Estimates for ideal, clean interfaces

We ran ML-r²SCAN+rVV10 on a HoRh(111) (Pm3̄m)/CaB₂O₄(001) (Pbcn) junction (remark: this method failed a lab check: work of separation) and found that its interface separation energy is 1 J m⁻².

When a PtCoO₂(0001) (R3̄m)/FeNi(001) (P4/mmm) junction is calculated with ML-r²SCAN+rVV10, the interface separation energy is 6.5 J m⁻².

When a PrMg₂(100) (Fd3̄m)/ZnGa₂Te₄(100) (I4̄) junction is calculated with ML-r²SCAN+rVV10 (remark: this method failed a lab check: work of separation), the interface separation energy is 1.9 J m⁻².

When a HfSe₃(001) (P2₁/m)/LaAlO₃(112̄0) (R3̄c) junction is calculated with ML-r²SCAN+rVV10, the interface separation energy is 0.4 J m⁻².